Within ML-r²SCAN+U, CuCo2(AsS4)2 [P-1] is found to have an effective hole mass of 2.9 m_0.

Ce8Gd2O19 [P-4m2] was studied in ML-r²SCAN+U, where its effective hole mass equals 2.7 m_0.

Within ML-r²SCAN+U, Co3RuO8 [Cc] is found to have an effective hole mass of 4 m_0.

Within ML-r²SCAN, Lu2Cr3O12 [Fddd] is found to have an effective hole mass of 9 m_0.

SrH2 [Pnma] was studied in ML-r²SCAN, where its effective hole mass equals 1.6 m_0.

ZrNb6Ag2Pb4O22 [P3] was studied in ML-r²SCAN, where its effective hole mass equals 6 m_0.

Within ML-r²SCAN, ScNpO3 [P41] is found to have an effective hole mass of 28 m_0.

Within ML-r²SCAN+rVV10, KCaYCl6 [P-31c] is found to have an effective hole mass of 7 m_0.

Si3C4 [P2/c] was studied in ML-r²SCAN, where its effective hole mass equals 0.7 m_0.

Within ML-r²SCAN, GdScWO6 [P321] is found to have an effective hole mass of 6 m_0.

Within an ML model of a calculation of effective masses (r²SCAN on HSE06's structure, without spin-orbit coupling), BeAlCN3 [P63/m] is found to have a mean hole effective mass m_h* of 1.4 m_0.

C12H36Br2Sb4Tc [I-42m] was studied in ML-HSE, where its effective hole mass equals 14 m_0.